Rough figures, taken from calculations and perturbed at random

Q: What does approximate HSE06 give for Sc on Hf's site next to interstitial H in monoclinic HfO2 (space group P21/c)?
A: The reaction energy gain for Sc_Hf(-1) + H_i(-1) → Sc_Hf–H_i(-2) is -0.02 eV.